Compound & Symmetry & System & Method & Remark & Result \\
\hline
Li5AtNCl & P-1 & - & ML-HSE & - & electronic permittivity 3.77 \\
Na2PtO2(001) with a ScPt3(100) overlayer, lattice match 2 & - & - & ML-r2SCAN+rVV10 & this method failed a lab check & work of separation 1.21 J/m² \\
Ti2Zr2N & P-3m1 & (0001) slab & ML-BEEF-vdW, on RPBE's structures & - & adsorption energy of H by BEEF-vdW -1.20 eV \\
HfZnMg & Imma & (211) surface & ML-r²SCAN & - & surface energy 1.54 J/m² \\
melt-quenched amorphous Te0.66Ge0.23Ga0.11 & - & - & ML-r2SCAN+D3 & a learned potential made the glass & formation energy -0.03 eV/atom \\
FeCoAu & P4mm & - & ML-r²SCAN & - & bulk modulus 170 GPa \\
interface between NbTa and amorphous Al2O3 & - & - & ML-r²SCAN & a learned potential made the glass & unrelaxed work of separation 2.99 J/m² \\
CdS0.3125Se0.5625Te0.125/CdSSe (Se fraction 0.4375) heterojunction on InP(110) & - & - & ML-HSE06 + SOC & this method failed a lab check & electron barrier from the first layer into the second -0.01 eV \\
Ti4Ru3Pt & Pmmm & - & ML-r²SCAN & - & plasma frequency 4.32 eV \\
Mg12Zr4TaMn4Fe3 & F-43m & - & ML-r²SCAN & - & formation energy 0.07 eV per atom \\
U2InTe & Cmcm & - & ML-r²SCAN & - & bulk modulus 58 GPa \\
Zn3Ni13O16 & Pm-3n & - & ML-r2SCAN+U & - & shear modulus 96 GPa \\